Estimates for ideal, clean interfaces

film of cubic Nb3Au (110) on tetragonal FeNi (100); estimated r2SCAN+rVV10; work of separation: 4.94 J/m2
P-6m2 WN(10-10) on Pm-3m LaSn3(110); estimated r2SCAN+rVV10; work of separation: 1.35 J/m2
film of cubic La (100) on orthorhombic ZrSi2 (001); estimated r2SCAN+rVV10; work of separation: 2.6 J/m2
film of cubic TbMg (100) on cubic Mo (111); estimated r2SCAN+rVV10; work of separation: 3.38 J/m2
film of hexagonal Be (10-11) on orthorhombic La3TaO7 (110); estimated r2SCAN+rVV10 (remark: this method failed a lab check: work of separation); work of separation: 1.76 J/m2
film of cubic Rh (100) on orthorhombic TaNi3 (010); estimated r2SCAN+rVV10; work of separation: 5.21 J/m2
film of orthorhombic Co2Si (100) on orthorhombic Nb3B4 (001); estimated r2SCAN+rVV10; work of separation: 5.86 J/m2
film of hexagonal Cd (0001) on cubic Nb3Au (100); estimated r2SCAN+rVV10; work of separation: 2.4 J/m2
film of cubic RuAl (100) on tetragonal NbRu (111); estimated r2SCAN+rVV10; work of separation: 6.34 J/m2
Fm-3m NiSi2(110) on R-3m LiPb(11-20); estimated r2SCAN+rVV10; work of separation: 1.13 J/m2
film of tetragonal Pt2Si (101) on cubic HfW2 (111); estimated r2SCAN+rVV10; work of separation: 4.36 J/m2
film of cubic DyH2 (111) on rhombohedral RbHoS2 (10-11); estimated r2SCAN+rVV10 (remark: this method failed a lab check: work of separation); work of separation: 0.76 J/m2